A fitted model's guesses for possibly hypothetical materials (not calculations):

When a body-centered tetragonal In (101)/cubic FeSi (110) stack, lattice match 3 is calculated with ML-r²SCAN+rVV10 with HSE06 band edges (remark: this method failed a lab check), the electron barrier is 0.75 eV.
When a trigonal Ag2F (10-10)/orthorhombic Si2N2O (010) stack, lattice match 2 is calculated with ML-r²SCAN+rVV10 with HSE06 band edges (remark: this method failed a lab check), the electron barrier is 4.82 eV.
We ran ML-r²SCAN+rVV10 with HSE06 band edges on P63/mmc Ti3Al(10-10) on C2/c CaGa4O7(100) (remark: this method failed a lab check) and found that its electron barrier is 0.41 eV.
We ran ML-r²SCAN+rVV10 with HSE06 band edges on a tetragonal CuAu (001)/rhombohedral Bi2Se3 (0001) stack (remark: this method failed a lab check) and found that its electron barrier is -0.79 eV.
We ran ML-r²SCAN+rVV10 with HSE06 band edges on a hexagonal Zr3Al3C5 (0001)/orthorhombic Sb2Se3 (100) stack (remark: this method failed a lab check) and found that its electron barrier is 0.44 eV.
We ran ML-r²SCAN+rVV10 with HSE06 band edges on P63/mmc Ti(0001) on R-3m Bi2Te3(0001) (remark: this method failed a lab check) and found that its electron barrier is -0.65 eV.
We ran ML-r²SCAN+rVV10 with HSE06 band edges on a fcc Al (110)/cubic SrF2 (111) stack (remark: this method failed a lab check) and found that its electron barrier is 2.18 eV.
When an orthorhombic Cr3C2 (001)/c-BN (110) stack is calculated with ML-r²SCAN+rVV10 with HSE06 band edges (remark: this method failed a lab check), the electron barrier is 3.13 eV.
We ran ML-r²SCAN+rVV10 with HSE06 band edges on P4/mmm MnPt(110) on C2/c SrGa4O7(110) (remark: this method failed a lab check) and found that its electron barrier is 0.95 eV.
We ran ML-r²SCAN+rVV10 with HSE06 band edges on a fcc Ag (110)/rhombohedral CsICl2 (11-20) stack (remark: this method failed a lab check) and found that its electron barrier is 1.15 eV.
We ran ML-r²SCAN+rVV10 with HSE06 band edges on a hcp Os (0001)/ε-GaSe (0001) stack (remark: this method failed a lab check) and found that its electron barrier is 0.60 eV.
When a pyrite-type PdSb2 (111)/cubic MgAl2O4 (110) stack is calculated with ML-r²SCAN+rVV10 with HSE06 band edges (remark: this method failed a lab check), the electron barrier is 3.43 eV.
When a cubic ZrIr3 (110)/monoclinic CaGa4O7 (110) stack is calculated with ML-r²SCAN+rVV10 with HSE06 band edges (remark: this method failed a lab check), the electron barrier is 0.79 eV.
We ran ML-r²SCAN+rVV10 with HSE06 band edges on a tetragonal TaO2 (100)/trigonal ZrS2 (0001) stack (remark: this method failed a lab check) and found that its electron barrier is 0.24 eV.
When a cubic TiN (100)/layered LiNbO2 (0001) stack is calculated with ML-r²SCAN+rVV10 with HSE06 band edges (remark: this method failed a lab check), the electron barrier is 2.00 eV.
We ran ML-r²SCAN+rVV10 with HSE06 band edges on a bcc Nb (110)/antifluorite K2Te (111) stack (remark: this method failed a lab check) and found that its electron barrier is 0.07 eV.
When a cubic Cu3Au (110)/rhombohedral Ba3As2O8 (0001) stack is calculated with ML-r²SCAN+rVV10 with HSE06 band edges (remark: this method failed a lab check), the electron barrier is 2.09 eV.
When a cubic Fe4N (110)/anti-Ruddlesden–Popper Ca4Bi2O (001) stack is calculated with ML-r²SCAN+rVV10 with HSE06 band edges (remark: this method failed a lab check), the electron barrier is 0.69 eV.
When Pm-3m Ti3AlC(100) on Pnma LaAsTe(001) is calculated with ML-r²SCAN+rVV10 with HSE06 band edges (remark: this method failed a lab check), the electron barrier is -0.04 eV.
We ran ML-r²SCAN+rVV10 with HSE06 band edges on a trigonal Ta2C (0001)/orthorhombic Sr2Nb2O7 (010) stack (remark: this method failed a lab check) and found that its electron barrier is -0.05 eV.
We ran ML-r²SCAN+rVV10 with HSE06 band edges on a fcc Ag (110)/cubic Li2S (111) stack (remark: this method failed a lab check) and found that its electron barrier is 1.86 eV.
When a C49 ZrSi2 (001)/cubic MgSe (100) stack is calculated with ML-r²SCAN+rVV10 with HSE06 band edges (remark: this method failed a lab check), the electron barrier is 0.97 eV.
When P-3m1 Ag2F(01-11) on P212121 GeF2(011) is calculated with ML-r²SCAN+rVV10 with HSE06 band edges (remark: this method failed a lab check), the electron barrier is 2.60 eV.
We ran ML-r²SCAN+rVV10 with HSE06 band edges on P63/mmc Ti2AlN(0001) on P2/c ScTaO4(010) (remark: this method failed a lab check) and found that its electron barrier is 0.98 eV.